- CuScS2(110) surface (space group No. 122): ML-r2SCAN+rVV10 ionization potential 5.44 eV
- cubic BAs(110) contacted by hexagonal Pm(0001), fit 3: ML-r2SCAN+rVV10 with HSE06 band edges (remark: this method failed a lab check; 4f levels left out) n-type SBH 1.35 eV
- Pb3Te4(01-18) surface (space group No. 166): ML-r2SCAN+D4 work function φ 4.64 eV
- NdSc3InNi3Te (space group No. 129): ML-r2SCAN+rVV10 G 40.5 GPa
- Al0.9375Ga0.0625Sb–AlSb heterointerface, strained to In0.125Al0.875Sb (001): ML-HSE06 + spin-orbit coupling (remark: this method failed a lab check) conduction-band edge of AlSb above that of Al0.9375Ga0.0625Sb 0.00 eV
- In0.125Al0.375Ga0.5As0.125P0.875–MgSe heterointerface, strained to InAs (110): ML-HSE06 + spin-orbit coupling (remark: this method failed a lab check) valence-band edge of In0.125Al0.375Ga0.5As0.125P0.875 above that of MgSe 1.60 eV
- orthorhombic CaB2O4(001) on top of hexagonal GaN(0001)B, fit 2: ML-r2SCAN+rVV10 (remark: this method failed a lab check) work of separation per unit area 1.21 J m⁻²
- Y3Ir on amorphous SiO2: ML-r²SCAN (remark: a learned potential made the glass; this method failed a lab check) effective work function (EWF) 3.15 eV